Estimates, from a fitted model

Each compound, then its ML-estimated fundamental gap [eV]
Pb$_{0.95}$Sr$_{0.05}$Te (lead strontium telluride) | 0.38
BaAlCuS$_{2.7}$Se$_{0.3}$ | 2.81
Ba$_{0.9}$Sn$_{0.1}$S (barium tin sulfide) | 2.98
SrKAsS$_{4}$ | 2.86
Ba$_{0.09}$Eu$_{0.91}$O (barium europium oxide) | 1.20
Cs6SnS4 | 2.66
Mn$_{2}$Sr$_{3}$O$_{5}$F$_{4}$ | 2.12
LuMnNbO$_{6}$ (lutetium manganese niobium oxide) | 2.03
V$_{2}$La$_{2}$ClO$_{9}$ | 3.38
Cd$_{0.47}$Mg$_{0.53}$Se (cadmium magnesium selenide) (#33) | 2.88
Cs$_{0.1}$Rb$_{2.9}$B$_{6}$H$_{12}$S$_{4}$Br (#186) | 5.34
KYbGe0.6Si0.4S4 | 2.09
In$_{4}$La$_{2}$SrSe$_{4}$S$_{6}$ | 1.75
AlAs0.7Sb0.3 | 1.75
Ag2SiSe3 | 1.86
RbSb(SO4)2 | 4.62